# Properties predicted by machine learning for possibly hypothetical materials

Within ML-r²SCAN+rVV10 with HSE06 band edges, Pr_Mo in MoSeS in P6_3mc (remark: further charges may be stable; 4f levels left out) is found to have a (+1/0) thermodynamic transition level above the valence band edge of 0.01 eV. Co(0001) deposited on Zr-terminated orthorhombic perovskite-type SrZrO3(010) was studied in ML-r²SCAN+rVV10 with HSE06 band edges, where its Schottky barrier height for electrons equals 2.08 eV. N_Se in calcium lutetium selenide CaLu2Se5 in R-3c was studied in ML-DD-RSH-CAM (remark: further charges may be stable), where its (0/-1) thermodynamic transition level above the valence band edge equals 0.62 eV. ordered MgTe0.75Se0.25 in Pmm2 was studied in ML-HSE06+D3, where its predicted band-gap energy equals 2.89 eV.